amorphous 71.8SiO2·15.4La2O3·12.8Al2O3 by ML-r²SCAN+rVV10 (remark: a learned potential made the glass) -> energy of formation -3.23 eV atom⁻¹
amorphous Hf44W35La21 oxide by ML-r²SCAN+rVV10 (remark: a learned potential made the glass) -> energy of formation -3.13 eV atom⁻¹
amorphous 88SiO2·12TiO2 by ML-r²SCAN+rVV10 (remark: a learned potential made the glass) -> energy of formation -3.01 eV atom⁻¹
amorphous 90TeO2·10GeO2 by ML-r²SCAN+rVV10 (remark: a learned potential made the glass) -> energy of formation -1.15 eV atom⁻¹
amorphous Nb51Hf49 oxide by ML-r²SCAN+rVV10 (remark: a learned potential made the glass) -> energy of formation -3.25 eV atom⁻¹
amorphous Co50Mo21Sr19P10 by ML-r2SCAN (remark: a learned potential made the glass) -> energy of formation 0.08 eV atom⁻¹
amorphous 53ZrO2·36HfO2·11TiO2 by ML-r²SCAN+rVV10 (remark: a learned potential made the glass) -> energy of formation -3.65 eV atom⁻¹
amorphous Ta42Si40P10Fe8 oxide by ML-r²SCAN+rVV10 (remark: a learned potential made the glass) -> energy of formation -2.88 eV atom⁻¹